Learned estimates of DFT results for materials that may not exist.

Zr7WC8 in Fm-3m, (110) surface; ML-r²SCAN; γ_surf 2.72 J m⁻²
CaY2Bi2HfO4 in No. 38, (001) face; ML-r²SCAN; γ_surf 0.86 J m⁻²
caesium zirconate (Cs2ZrO3) in No. 63, (150) face; ML-r²SCAN; γ_surf 0.41 J m⁻²
GdMg in No. 221, (210) face; ML-r²SCAN; γ_surf 1.06 J m⁻²
BrAg4Cd in No. 187, (20-21) face; ML-r²SCAN; γ_surf 0.55 J m⁻²
Y2AgIn2 in No. 12, (11-2) face; ML-r²SCAN; γ_surf 1.01 J m⁻²
Sr2Pt5Sn2 in No. 123, (113) face; ML-r²SCAN; γ_surf 0.88 J m⁻²
YFe12 in Fm-3m, (210) surface; ML-r²SCAN; γ_surf 2.22 J m⁻²
Ba2Ca3O5 in No. 11, (11-1) face; ML-r²SCAN; γ_surf 0.56 J m⁻²
Cs3K2OsO6 in No. 12, (401) face; ML-r²SCAN; γ_surf 0.28 J m⁻²
YIn(BO3)2 in No. 5, (22-1) face; ML-r²SCAN; γ_surf 0.99 J m⁻²
Sb2SnO6 in P-1, (001) surface; ML-r2SCAN+rVV10; γ_surf 0.53 J m⁻²
Nb2Mg2Ga3 in No. 63, (112) face; ML-r²SCAN; γ_surf 1.41 J m⁻²
Hf2TiN3 in No. 194, (21-30) face; ML-r²SCAN; γ_surf 2.10 J m⁻²
Ca2RhSn2 in No. 12, (221) face; ML-r²SCAN; γ_surf 0.79 J m⁻²
Sc2Nb2Mo22W3 in I4/mmm, (101) surface; ML-r²SCAN; γ_surf 3.08 J m⁻²